Rough figures, taken from calculations and perturbed at random

| Crystal | Space group | System | Method | Remark | Result |
|---|---|---|---|---|---|
| monoclinic HfO2 | - | Nb on Hf's site next to interstitial N | approximate HSE06 | Nb_Hf–N_i(-2) can rearrange into a lower defect; Nb_Hf–N_i(-3) can rearrange into a lower defect; Nb_Hf–N_i can rearrange into a lower defect | ε(-2/-3) above the valence band maximum 4.76 eV |
| 4H-SiC | - | C_Si substitutional defect directly beside a single Ga atom replacing Si | approximate HSE06 | - | equilibrium binding energy at the conduction band's bottom 0.12 eV |
| HfZrO4 | Pc | nearest-neighbor pair of a missing O atom and N at an O site, an ordered alloy | approximate HSE06 | a level of N_O–v_O may be missing | fixed-charge binding energy (q = +1) 0.51 eV |
| zinc-blende GaAs | F-43m | substitutional Se on the As sublattice next to a vacant Ga site | approximate HSE06 | v_Ga can rearrange into a lower defect | fixed-charge binding energy for Se_As(+1) + v_Ga(-2) → Se_As–v_Ga(-1) 1.88 eV |
| wurtzite AlN | P63mc | Ga on Al's site next to Hf on Al's site | approximate HSE06 | - | energy of the +1/0 transition below the conduction band bottom 0.33 eV |
| Ga2O3 | C2/m | Ge on Ga moving with a neighbouring V_Ga in charge state -2, β-phase | approximate r2SCAN | - | migration barrier (along [0 1 0]) 2.82 eV |
| SiO2 | - | +2 state of Mg on interstitial sites, α-quartz | approximate r2SCAN | - | migration barrier (along [0 0 1]) 0.03 eV |